Machine-learning estimates, not calculations

## wurtzite AlN, single Te atom replacing N paired with substitutional C on the N site at nearest-neighbour distance
ML-estimated HSE06 results
binding energy with pair and constituents neutral: 4.41 eV

## cubic In2O3, substitutional sulfur on the oxygen sublattice paired with interstitial chlorine
ML-HSE06 results
binding energy (attraction positive) for S_O(+4) + Cl_i(+1) → S_O–Cl_i(+5): -0.89 eV